# ML estimates for materials that may not exist

When Mg4Al2Cd3Ge7P16 in P63/mmc is calculated with ML-GW (G0W0@r2SCAN), the estimated direct gap E$_{g}$,dir with spin-orbit coupling included is 1.60 eV.
When CdMgGe$_{2}$N$_{4}$ in #82 is calculated with ML-GW (G0W0@r2SCAN), the estimated direct gap E$_{g}$,dir with spin-orbit coupling included is 3.16 eV.
When CeCa$_{3}$F$_{10}$ in #63 is calculated with ML-DFT (r2SCAN), the estimated direct gap E$_{g}$,dir with spin-orbit coupling included is 2.63 eV.
We ran ML-r2SCAN+rVV10 on AlCsCl$_{4}$ in #62 and found that its estimated direct gap E$_{g}$,dir with spin-orbit coupling included is 6.11 eV.
We ran ML-DFT (r2SCAN) on CaPtB$_{2}$S$_{6}$ in #148 and found that its estimated direct gap E$_{g}$,dir with spin-orbit coupling included is 1.61 eV.
When HgYCsTe$_{3}$ in #25 is calculated with ML-r2SCAN+rVV10, the estimated direct gap E$_{g}$,dir with spin-orbit coupling included is 1.03 eV.
When SrY2Te4 in I-42d is calculated with ML-hybrid DFT (HSE06), the estimated direct gap E$_{g}$,dir with spin-orbit coupling included is 1.56 eV.
When RaPt2Se4 in P21/m is calculated with ML-DFT (r2SCAN), the estimated direct gap E$_{g}$,dir with spin-orbit coupling included is 1.06 eV.